Approximate values: calculated results with some random noise added.

Next is the magnesium–nitrogen complex (MgIn–NO) in cubic In2O3, where approximate PBE0 puts the (2+/+) defect level above the top of the valence band at 2.29 eV.
Based on approximate HSE06 hybrid DFT, the (+/-) defect level above the top of the valence band for the hydrogen–oxygen complex (H_i–O_i) in β-Ga2O3 (C2/m) is estimated at 2.54 eV.
The entry for the boron–silicon complex (BAl–SiAl) in w-AlN records the approximate PBE0 (2+/+) defect level above the top of the valence band as 0.7 eV.
Q: What is the approximate r2SCAN meta-GGA (3+/2+) defect level above the top of the valence band for the carbon–silicon complex (CO–SiHf) in monoclinic HfO2 (P21/c)? A: 1.5 eV.
What does approximate HSE06 hybrid DFT give for the (0/2-) defect level above the top of the valence band of the barium–barium complex (BaHf–BaHf) in baddeleyite-type HfO2 (remark: Ba_Hf–Ba_Hf(-2) has rearranged away from the named sites)? 1.54 eV.
Approximate PBE0 puts the (+/0) defect level above the top of the valence band for the silicon–yttrium complex (SiZr–YZr) in baddeleyite (ZrO2) (remark: the host may rearrange around Si_Zr–Y_Zr(+1)) at about 0.55 eV.
As for the boron–vacancy complex (BSi–VO) in sinoite (Si2N2O), the acceptor ionization energy (0/-) with approximate HSE06 hybrid DFT comes out at 3.63 eV.
Here the (-/2-) defect level above the top of the valence band for lanthanum on the calcium site (LaCa) in α-CaF2 (remark: the host may rearrange around La_Ca(-1); the host may rearrange around La_Ca(-2); some electrons of La_Ca(-2) may be the host's own; a lower state of La_Ca(-2) may be missing) is given by approximate r2SCAN meta-GGA as about 8.00 eV.
For the chlorine–chlorine complex (ClS–ClS) in tungstenite (WS2) (P63/mmc), the acceptor ionization energy (0/-) expected from approximate r2SCAN meta-GGA is 0.6 eV.
The approximate r2SCAN meta-GGA data give the (+/0) defect level above the top of the valence band for the oxygen–vacancy complex (OC–VSi) in zinc-blende SiC as 0.76 eV.
The approximate HSE06 hybrid DFT data give the (+/-) defect level above the top of the valence band for the silicon–oxygen complex (Si_La–O_i) in hexagonal La2O3 as 1.82 eV.
What does approximate PBE0 give for the (0/2-) defect level above the top of the valence band of the germanium–zirconium complex (GeLa–ZrLa) in hexagonal La2O3 (remark: Ge_La–Zr_La(0) has rearranged away from the named sites; the host may rearrange around Ge_La–Zr_La(0))? about 4.47 eV.
The approximate HSE06 hybrid DFT number for the acceptor ionization energy (0/-) of the aluminum–fluorine complex (Al_Si–F_i) in low quartz (SiO2) (remark: Al_Si–F_i(0) can rearrange into a lower defect; Al_Si–F_i can rearrange into a lower defect) is about 2.21 eV.
[approximate HSE06 hybrid DFT] The (+/0) defect level above the top of the valence band for the boron–indium complex (BGa–InGa) in alpha-GaN is 0.08 eV.
Density functional theory with approximate HSE06 hybrid DFT puts the (3-/4-) defect level above the top of the valence band for the carbon–yttrium complex (CAl–YAl) in alpha-Al2O3 (R-3c) (remark: C_Al–Y_Al(-3) can rearrange into a lower defect; C_Al–Y_Al(-3) is lower with its parts further apart; C_Al–Y_Al(-3) has rearranged away from the named sites; C_Al–Y_Al(-4) has rearranged away from the named sites; the host may rearrange around C_Al–Y_Al(-4)) at about 6.50 eV.
